Estimates for ideal, clean interfaces

Formula; Functional; Remark; Work of separation [J/m²]
W(110) bonded to rhombohedral oxyfluoride-structured YOF(0001); ML-predicted r²SCAN+rVV10; this method failed a lab check: a work of adhesion's change between two substrates; 0.6
P4bm Ba2TiSi2O8(100) on R-3 ZnTiO3(0001); ML-predicted r²SCAN+rVV10; -; 1
I4/mcm CuAl2(110) on P-3m1 CaO2H2(0001); ML-predicted r²SCAN+rVV10; this method failed a lab check: work of separation; 0.8
tetragonal MnPt(101)/tetragonal NbIr(101); ML-predicted r²SCAN+rVV10; -; 4.4
tetragonal YB₄(100)/rhombohedral SrCN₂(011̄2); ML-predicted r²SCAN+rVV10; this method failed a lab check: work of separation; 1.2
monoclinic TaSb₂(101̄)/rhombohedral NiS(112̄0); ML-predicted r²SCAN+rVV10; -; 0.9
orthorhombic SrSn(111)/cubic ScRh₃(110); ML-predicted r²SCAN+rVV10; -; 2.9
tetragonal TaO₂(100)/orthorhombic V₆Si₅(010); ML-predicted r²SCAN+rVV10; -; 2.2
hexagonal Ti₃Se₄(101̄0)/tetragonal Bi₂MgO₆(110); ML-predicted r²SCAN+rVV10; this method failed a lab check: work of separation; 4.3
orthorhombic RuAl₂(111)/trigonal BaMg₂Bi₂(101̄1); ML-predicted r²SCAN+rVV10; -; 1.4
P63mc MoN(10-10) on F-43m CdS(110); ML-predicted r²SCAN+rVV10; this method failed a lab check: work of separation; 1.1
cubic TiTc(110)/cubic Ca(110); ML-predicted r²SCAN+rVV10; -; 2
trigonal TiTe₂(0001)/orthorhombic K₂Se₃(110); ML-predicted r²SCAN+rVV10; this method failed a lab check: work of separation; 0.3
Ir(001) bonded to scheelite-structured SrMoO₄(112); ML-predicted r²SCAN+rVV10; this method failed a lab check: a work of adhesion's change between two substrates; 1
C2/m TaSb2(10-1) on P-3m1 Hf2N2S(0001); ML-predicted r²SCAN+rVV10; this method failed a lab check: work of separation; 0.5
cubic ZrRh₃(110)/tetragonal MgGeP₂(110); ML-predicted r²SCAN+rVV10; this method failed a lab check: work of separation; 3.7
cubic TiN(100)/rhombohedral SrCN₂(011̄2); ML-predicted r²SCAN+rVV10; this method failed a lab check: work of separation; 0.7
hexagonal Zn(0001)/orthorhombic NaMgF₃(010); ML-predicted r²SCAN+rVV10; this method failed a lab check: work of separation; 0.4
I4/mcm V5Si3(101) on Fm-3m K2Pt(111); ML-predicted r²SCAN+rVV10; this method failed a lab check: work of separation; 1.7
Fm-3m LaH2(110) on I4/mmm Sr2TiO4(001); ML-predicted r²SCAN+rVV10; this method failed a lab check: work of separation; 1.3
Be(0001) bonded to olivine-structured BeAl₂O₄(100); ML-predicted r²SCAN+rVV10; this method failed a lab check: a work of adhesion's change between two substrates; 1.8
monoclinic TiO(201)/cubic Pt(100); ML-predicted r²SCAN+rVV10; -; 4.4
P-6m2 TaN(10-10) on I4/mmm OsAl2(001); ML-predicted r²SCAN+rVV10; this method failed a lab check: work of separation; 2.4
tetragonal W₂B(001)/cubic SrHg(110); ML-predicted r²SCAN+rVV10; -; 2.3